These calculated values have been blurred a little, so none is exact

formula	system	functional	migration barrier (in all three dimensions) [eV]
cubic BN	+1 state of interstitial Ru atoms, unpaired electrons: 1	approximate r2SCAN	2.61